Machine-learning estimates, not calculations

- RuAl(110) in contact with Sc₂O₃(110): estimated r2SCAN+rVV10 (remark: this method failed a lab check: a work of adhesion's change between two substrates) work of separation W_sep 1.4 J/m2
- orthorhombic TiGe₂(010)/body-centered cubic Li(100) interface: estimated r2SCAN+rVV10 work of separation W_sep 1.8 J/m2
- P4/mbm Hf3Si2(100) on Pm-3m MgAu(110): estimated r2SCAN+rVV10 work of separation W_sep 2.4 J/m2
- hexagonal Zr(101̄1)/tetragonal TaO₂(100) interface: estimated r2SCAN+rVV10 work of separation W_sep 2.7 J/m2
- Pm-3m NbIr3(111) on Fm-3m Al(110): estimated r2SCAN+rVV10 work of separation W_sep 4 J/m2
- hexagonal Zr₃Al₃C₅(0001)/cubic ZnGa₂O₄(111) interface: estimated r2SCAN+rVV10 (remark: this method failed a lab check: work of separation) work of separation W_sep 2.6 J/m2
- tetragonal Mn₃Ga(001)/cubic PbTe(110) interface: estimated r2SCAN+rVV10 (remark: this method failed a lab check: work of separation) work of separation W_sep 1.4 J/m2
- cubic Fe(100)/hexagonal MoTe₂(0001) interface: estimated r2SCAN+rVV10 (remark: this method failed a lab check: work of separation) work of separation W_sep 1.2 J/m2
- CsCl-type TiRe(110)/cubic InAs(100) interface: estimated r2SCAN+rVV10 (remark: this method failed a lab check: work of separation) work of separation W_sep 3.2 J/m2
- orthorhombic NbB(111)/orthorhombic Si₂N₂O(010) interface: estimated r2SCAN+rVV10 (remark: this method failed a lab check: work of separation) work of separation W_sep 2.7 J/m2
- cubic AlAs(100)/hexagonal CuScO₂(112̄2) interface: estimated r2SCAN+rVV10 work of separation W_sep 2.6 J/m2
- P63/mmc PtSb(10-10) on Pm-3m MgAg(110): estimated r2SCAN+rVV10 work of separation W_sep 1.6 J/m2